{"formula": "YGa6 deposited on c-BN(110)", "xc": "ML-r2SCAN with HSE06 band edges", "remark": "this method failed a lab check", "electron barrier [eV]": 2.30}